Read every value below as a machine-learned estimate of what the stated method would give, not as a calculation or measurement. Some random noise has been added.

Evaluating the binding energy (positive if they attract) (between neutral defects) for the H_C-Re_Si complex in 3C-silicon carbide (F-43m, cubic) with ML-estimated HSE06 hybrid DFT gives 1.8 eV.
In the ML-estimated HSE06 hybrid DFT description of Sc on Hf's site next to interstitial B in HfO2 (Pca21), the association energy (neutral pair from neutral constituents, isolated defects minus complex) is about 5.84 eV.
As for a complex of a germanium-for-calcium substitution and a niobium interstitial defect (Ge_{Ca}–Nb_{i}) in calcium fluoride (CaF2) (Fm-3m), the complex binding energy for neutral defects (positive means attraction) with ML-estimated HSE06 hybrid DFT comes out at about 2.0 eV.
In this work, the association energy (> 0 is attractive) for neutral defects for vanadium at the beryllium position complexed with gallium at the beryllium position in bromellite (BeO) at the ML-estimated HSE06 hybrid DFT level is about 0.6 eV.
This section concerns As on O's site next to Zr on Y's site in cubic Y2O3 (Ia-3), whose pairing energy (positive if bound) for neutral pair from neutral constituents in ML-estimated HSE06 hybrid DFT is about 3.3 eV.
We consider Ag_i–Ru_i in alpha-alumina (R-3c), for which the ML-estimated HSE06 hybrid DFT binding energy (positive if they attract) (between neutral defects) is about -0.5 eV.
The ML-estimated HSE06 hybrid DFT data give the association energy for neutral pair from neutral constituents (positive = bound) for a defect pair of S-site H and interstitial Fe in 2H-molybdenum(IV) sulfide as 0.72 eV.
The ML-estimated HSE06 hybrid DFT binding energy (positive if they attract) (between neutral defects) for a pair made of Mg substituting for Zn and interstitial Al in zinc-blende ZnS is 1.3 eV.
Within ML-estimated HSE06 hybrid DFT, the binding energy (positive if they attract) (between neutral defects) for Fe on Zr's site next to Re on Zr's site in monoclinic ZrO2 (P21/c) comes to 1.8 eV.
Based on ML-estimated HSE06 hybrid DFT, the binding energy (positive if they attract) (between neutral defects) for a vacancy of Ge next to W on Ge's site in rutile GeO2 (P42/mnm) is estimated at 3.48 eV.
ML-estimated HSE06 hybrid DFT predicts the pairing energy (energy released on pairing) for neutral defects for a Mo atom occupying a Ce lattice site next to a missing O atom in ceria (CeO₂) to be about 1.0 eV.
As for a vacancy of Cd next to Cr on Cd's site in zinc-blende CdTe (F-43m), the binding energy (positive if they attract) (between neutral defects) with ML-estimated HSE06 hybrid DFT comes out at 1.38 eV.
With ML-estimated HSE06 hybrid DFT, the complex binding energy (neutral pair from neutral constituents, > 0 is attractive) for the O(N)-O(N) complex in beta-trisilicon tetranitride is 0.8 eV.
Using ML-estimated HSE06 hybrid DFT, we find that the binding energy (positive if they attract) (between neutral defects) for a defect pair of an interstitial N atom and an interstitial Pd atom in α-SnO (P4/nmm) is 0.7 eV.
The table lists the ML-estimated HSE06 hybrid DFT binding energy E_b (isolated defects minus complex) for neutral defects for fluorine incorporated on the oxygen sublattice next to bismuth incorporated on the oxygen sublattice in monoclinic Ga2O3 as 1.56 eV.
The entry for the V_In–Sr_In pair in CuAu-I ordered In0.5Ga0.5As (modeled as an ordered alloy) records the ML-estimated HSE06 hybrid DFT binding energy Eb for neutral defects (positive = bound) as 0.85 eV.
In the ML-estimated HSE06 hybrid DFT description of As on O's site next to N on O's site in wurtzite ZnO (P63mc), the binding energy (energy cost of separating the pair) for neutral pair from neutral constituents is 0.2 eV.
If you need the E_bind for neutral pair from neutral constituents (> 0 is attractive) for the (V_Si–Ru_Si) defect complex in zircon-type ZrSiO₄, ML-estimated HSE06 hybrid DFT gives about 2.6 eV.
